Properties predicted by machine learning for materials that may not exist (not calculations).

gallium arsenide/Hg₀.₁₈₇₅Zn₀.₁₈₇₅Mg₀.₆₂₅S heterojunction, pseudomorphic on GaAs(001) by ML-HSE06 with spin–orbit coupling (remark: this method failed a lab check) → valence band offset Ev(first layer) − Ev(second layer) 1.80 eV
Si0.375Ge0.625/ZnS0.0625Se0.9375 on Si(001) by ML-HSE06 with spin–orbit coupling (remark: this method failed a lab check) → valence band offset Ev(first layer) − Ev(second layer) 1.18 eV
In0.25Ga0.75P/CdSe on InP(001) by ML-HSE06 with spin–orbit coupling (remark: this method failed a lab check) → valence band offset Ev(first layer) − Ev(second layer) 0.49 eV
InP₀.₇₅As₀.₂₅/Ga₀.₁₈₇₅Al₀.₈₁₂₅As heterojunction, pseudomorphic on GaAs(001) by ML-HSE06 with spin–orbit coupling (remark: this method failed a lab check) → valence band offset Ev(first layer) − Ev(second layer) 0.34 eV
GaSb₀.₇₅As₀.₂₅/indium phosphide heterojunction, pseudomorphic on GaAs₀.₀₆₂₅Sb₀.₉₃₇₅(001) by ML-HSE06 with spin–orbit coupling (remark: this method failed a lab check) → valence band offset Ev(first layer) − Ev(second layer) 0.77 eV
GaAs/In0.375Al0.625P on AlAs0.9375P0.0625(001) by ML-HSE06 with spin–orbit coupling (remark: this method failed a lab check) → valence band offset Ev(first layer) − Ev(second layer) 0.81 eV
Al₀.₇₅In₀.₂₅Sb/In₀.₁₈₇₅Al₀.₆₂₅Ga₀.₁₈₇₅As₀.₆₈₇₅Sb₀.₃₁₂₅ heterojunction, pseudomorphic on InP(001) by ML-HSE06 with spin–orbit coupling (remark: this method failed a lab check) → valence band offset Ev(first layer) − Ev(second layer) 0.62 eV
germanium/Si₀.₄₆₈₇₅Ge₀.₄₀₆₂₅Sn₀.₁₂₅ heterojunction, pseudomorphic on In₀.₆₂₅Al₀.₃₇₅As(001) by ML-HSE06 with spin–orbit coupling (remark: this method failed a lab check) → valence band offset Ev(first layer) − Ev(second layer) 0.25 eV
Ga₀.₂₅In₀.₇₅P/Ga₀.₂₅In₀.₇₅As heterojunction, pseudomorphic on InP(001) by ML-HSE06 with spin–orbit coupling (remark: this method failed a lab check) → valence band offset Ev(first layer) − Ev(second layer) -0.42 eV
CdTe/Zn0.1875Cd0.8125Te on MgTe(001) by ML-HSE06 with spin–orbit coupling (remark: this method failed a lab check) → valence band offset Ev(first layer) − Ev(second layer) 0.01 eV
gallium antimonide/Ga₀.₃₇₅In₀.₆₂₅As heterojunction, pseudomorphic on InP(001) by ML-HSE06 with spin–orbit coupling (remark: this method failed a lab check) → valence band offset Ev(first layer) − Ev(second layer) 0.81 eV
Al₀.₅Ga₀.₅As₀.₅Sb₀.₅/indium phosphide heterojunction, pseudomorphic on Hg₀.₃₁₂₅Cd₀.₆₈₇₅S(001) by ML-HSE06 with spin–orbit coupling (remark: this method failed a lab check) → valence band offset Ev(first layer) − Ev(second layer) 0.63 eV